monoclinic Ba₆YFeRh₂O₁₂ (Cm)
functional: ML-r²SCAN
remark: without LO-TO splitting
ω_max(Γ): 640 1/cm

triclinic Li₄Al₃Ge₃Ta₅O₂₅ (P1)
functional: ML-r²SCAN
remark: without LO-TO splitting
ω_max(Γ): 970 1/cm

orthorhombic ScTaO₄ (scandium tantalate) (Pnc2)
functional: ML-r²SCAN
remark: without LO-TO splitting
ω_max(Γ): 838 1/cm

orthorhombic C₇H₁₈N₂ (Cmc2₁)
functional: ML-r²SCAN+rVV10
remark: without LO-TO splitting
ω_max(Γ): 3291 1/cm

trigonal LuCuZnAs₂ (lutetium copper zinc arsenide) (P3m1)
functional: ML-r²SCANh
remark: without LO-TO splitting
ω_max(Γ): 217 1/cm

cubic Hf₃Sb (hafnium antimonide) (Pm3̄n)
functional: ML-r²SCAN
remark: without LO-TO splitting
ω_max(Γ): 162 1/cm

hexagonal Ba₃ScIrO₆ (barium scandium iridium oxide) (P6₃mc)
functional: ML-r²SCAN
remark: without LO-TO splitting
ω_max(Γ): 625 1/cm

LaBiO2Se (Amm2)
functional: ML-r²SCAN
remark: without LO-TO splitting
ω_max(Γ): 460 1/cm

orthorhombic AlSi₄P₄ (Cmmm)
functional: ML-r²SCAN
remark: without LO-TO splitting
ω_max(Γ): 529 1/cm

BiSb4RhAu5 (P-43m)
functional: ML-r²SCAN
remark: without LO-TO splitting
ω_max(Γ): 168 1/cm

monoclinic LaSc₃C₂F₄ (Cc)
functional: ML-r²SCAN
remark: without LO-TO splitting
ω_max(Γ): 687 1/cm

SbBSeS3 (P21/c)
functional: ML-r²SCAN
remark: without LO-TO splitting
ω_max(Γ): 853 1/cm